Source of all values: a machine-learned model estimating the named method's output, not calculations or measurements. Some random noise has been added.

For Cd(0001)/Al-terminated 211 MAX-structured Ti2AlN(0001) with 3.7 atoms/nm² of boron between film and substrate (remark: not checked against measurements), the film-substrate work of separation (including relaxation, with the impurity remaining on the surface where it is more stable) expected from ML-estimated r2SCAN is about 0.6 J/m².
Note on substitutional antimony at the junction of Tm and SiGe(100) (remark: an idealized interface): segregation energy (final minus initial energy as the dopant leaves the semiconductor interior for the best interface site) with ML-estimated r2SCAN is -1.6 eV.
Property: binding energy (positive if they attract) (between neutral defects); system: a silver–arsenic defect pair (Ag_Si–As_Ge) in zinc blende Si0.5Ge0.5 (ordered alloy structure); ML-estimated HSE06 value: 1.39 eV.
The ML-estimated HSE06 data give the binding energy (positive if they attract) (between neutral defects) for the N-vacancy pair (Nᵢ–Vac_O) in ceria (ceric oxide) as about 3.8 eV.
Next is the zirconium interstitial trapped by a dopant-vacancy complex of composition In3V in Si (elemental silicon), where ML-estimated HSE06 puts the capture energy (drop in energy on adding one neutral interstitial to the neutral cluster) at 1.9 eV.
The table lists the ML-estimated HSE06 binding energy of the complex (neutral pair from neutral constituents, positive if bound) for a defect pair of a rhenium substitutional on silicon and fluorine at an interstitial site in zinc-blende SiGe (alloy in an ordered configuration) as 1.32 eV.
The value we adopt for the ML-estimated r2SCAN best-site segregation energy of sulfur substituting for Si at the junction of CoAl (CsCl type) and Si(100) (remark: an idealized interface) is -1.5 eV.
The table lists the ML-estimated r2SCAN separation energy per unit area (after relaxation, impurity kept on the side that minimizes the energy) for the RuAl(110)/WC-terminated ζ-Fe2N-structured W2C(110) interface after the addition of 11.3 atoms of nitrogen per square nanometre (remark: not checked against measurements) as 2.0 J/m².
Property: binding energy (positive if they attract) (between neutral defects); system: Sb_{Ga}–Cr_{i} in CuAu-I ordered InGaAs2 (an ordered alloy); ML-estimated HSE06 value: about 0.8 eV.
The ML-estimated HSE06 result for the binding energy of the complex (positive means attraction) for neutral pair from neutral constituents of H_{Si}-Re_{Si} in zinc-blende Si0.5Ge0.5 (ordered alloy) is 0.75 eV.
For B on Ga's site next to interstitial vanadium in zinc-blende GaP (F-43m), the binding energy (positive if they attract) (between neutral defects) at the ML-estimated HSE06 level of theory is 0.66 eV.
